Rough figures, taken from calculations and perturbed at random.

Density functional theory with approximate HSE06 puts the metastable (2-/-) defect level above the top of the valence band for the Sc_Hf-N_O complex in hafnium zirconate (Pc, No. 7, an ordered alloy) at 1.99 eV.
For the Zr_Hf-C_O complex in monoclinic hafnium(IV) oxide, approximate HSE06 gives the metastable (2+/3+) defect level above the top of the valence band as about 3.09 eV.
Entry for the point defect In_Hf in hafnium(IV) oxide (Pca21, No. 29) (remark: some electrons of In_Hf(-3) may be the host's own; the host may rearrange around In_Hf(-3)): approximate PBE0 metastable (3-/2-) defect level above the top of the valence band = 5.27 eV.
The approximate HSE06 metastable (0/+) defect level above the top of the valence band for the v_Ti-F_O complex in rutile (titanium(IV) oxide) (remark: sensitive to the host's soft mode; the host may rearrange around F_O–v_Ti(+1); the host may rearrange around F_O–v_Ti(0); F_O–v_Ti can rearrange into a lower defect) is 0.95 eV.
Method: approximate HSE06; property: metastable (0/+) defect level above the top of the valence band; structure: N on O's site next to interstitial H in theta-Al2O3 (C2/m); value: about 0.4 eV.
The metastable (0/+) defect level above the top of the valence band for the v_Sr-Nb_Ti complex in antiferrodistortive strontium titanium trioxide (remark: sensitive to the host's soft mode; the perfect host can distort, which the reference lacks), according to approximate HSE06, is about 0.99 eV.
